# Output of a DFT surrogate for real and hypothetical materials (not calculations)

Si2OSb2 [Cmc21], (010) surface, from the bulk band edges by ML-HSE06 → VBM depth below vacuum 5.0 eV
PbZrO3/LaScO3 interface on KTaO3(001) by an ML model of a dielectric-dependent hybrid with spin–orbit coupling (remark: this method failed a lab check) → valence band offset E_v(PbZrO3) − E_v(LaScO3) 0.8 eV
GaAs with an amorphous Lu0.6Ta0.4O1.9 overlayer by ML-r2SCAN with hybrid band edges, after melting in r2SCAN (remark: this method failed a lab check) → conduction-edge offset (Lu0.6Ta0.4O1.9 relative to GaAs) 1.8 eV
Ca6Zr6Ag3Pd6PtAu2 [R3m, No. 160] by ML-r²SCAN → predicted band gap E_g 0.0 eV
ErMg4SbTe4Pd3 [I-42d, No. 122], (110) slab, from the bulk band edges by ML-HSE06 (remark: 4f levels left out) → VBM depth below vacuum 4.6 eV
NbC(100)/1L SnS junction by ML-r2SCAN+rVV10 with HSE06 band edges (remark: this method failed a lab check) → Φ_Bn 0.6 eV
Ba5Ti4Ge(LaO3)10 [C2/c, No. 15] by ML-r2SCAN+rVV10 → B_0 125 GPa
1L WSe2 with an amorphous Si0.8Sc0.2O1.9 overlayer by ML-r2SCAN with hybrid band edges (remark: a learned potential made the glass; this method failed a lab check) → conduction-edge offset (Si0.8Sc0.2O1.9 relative to WSe2) 2.1 eV
Sr2CaAl2As4 [C2/m, No. 12] by ML-HSE06 → ε_inf 9
K(110)/ZrO2(100) (polar orthorhombic hafnia type) by ML-r2SCAN+rVV10 with HSE06 band edges → Φ_Bn 0.6 eV
Nd5Y5Bi4C6 [P-1, No. 2] by ML-r²SCAN → formation enthalpy -0.7 eV/atom
La5CoSi2 [Pbam, No. 55] by ML-r²SCAN → B_0 49 GPa
PtGe2 on Si(111), with interfacial Be by ML-r²SCAN → specific interface energy γ_i 0.4 J m-2
V3MnRu2 [P4/mmm], (111) surface by ML-r²SCAN → workfunction 4.1 eV
Hf(10-10) deposited on CaSe(100) by ML-r2SCAN+rVV10 with HSE06 band edges (remark: this method failed a lab check) → Φ_Bn 0.3 eV
K2Mo2O7 [C2/m], neutral O vacancy, O-rich by ML-r²SCAN → formation energy E_f 4.3 eV
CaTe(100) on a SrMg2N2(0001) substrate by ML-r2SCAN+rVV10 with HSE06 band edges → valence band offset E_v(CaTe) − E_v(SrMg2N2) -0.2 eV
lanthanum silicon scandium oxynitride glass (Si/(La+Si+Sc) = 0.25, Sc/(La+Si+Sc) = 0.23, N/(N+O) = 0.3) by an ML model of a learned potential → specific mass 5.1 g/cm³
amorphous Ta54Ti40Nb6 oxide by ML-r²SCAN (remark: a learned potential made the glass) → total dielectric constant (electronic + ionic) 23
amorphous Sb32Ge21Si3Te44 by ML-r2SCAN with HSE06's shift (remark: a learned potential made the glass; this method failed a lab check) → predicted optical gap E_opt from Tauc extrapolation 0.5 eV
RhSbS3 [Pnma, No. 62], C_Rh center, in the growth that favours it most by ML-r2SCAN with HSE06 band edges (remark: further charges may be stable) → formation energy with the Fermi level at midgap 2.5 eV
Fe3As4P4Au [P21/c] by ML-r²SCAN → formation enthalpy -0.2 eV/atom
KMg2Cl5 [P21/m] by ML-r2SCAN+rVV10 (remark: without LO-TO splitting) → highest optical phonon frequency at Γ 383 cm⁻¹
CdAlSbSe [Pmn21, No. 31] by ML-r²SCAN → predicted band gap E_g 1.2 eV
Ga0.65In0.29Sn0.06O1.53 glass by ML-r2SCAN+rVV10 (remark: a learned potential made the glass) → gravimetric density 5.9 g/cm³
Sc4GeS4 [C2/m, No. 12] by ML-r2SCAN+rVV10, quasi-harmonic to first order → r²SCAN orientation-averaged coefficient of linear thermal expansion at 300 K 11 ppm/°C
In0.3125Al0.6875P/Al0.4375Ga0.5625As interface on InP(001) by ML-HSE06 with spin–orbit coupling (remark: this method failed a lab check) → conduction band offset E_c(Al0.4375Ga0.5625As) − E_c(In0.3125Al0.6875P) 0.2 eV
Co3Ir2Rh3S16 [Pnma, No. 62] by ML-r2SCAN+rVV10 → orientation-averaged linear expansion coefficient α(300 K) 8 ppm/°C
Ga2AlN3 [Imm2, No. 44], C_N center by ML-r2SCAN with HSE06 band edges (remark: further charges may be stable) → acceptor ionization energy (0/-1) 1.4 eV
rubidium pertechnetate [I41/a, No. 88], vanadium at the Tc position by ML-DD-RSH-CAM (remark: further charges may be stable) → transition level ε(+1/0) measured from the VBM 4.0 eV
Tl(0001)/scheelite-structured PbWO4(001) by ML-r2SCAN+rVV10 with HSE06 band edges → Φ_Bn 0.8 eV
monolayer ZrSe3 on VS2 by ML-r2SCAN+rVV10 → unrelaxed W_sep 0.3 J m-2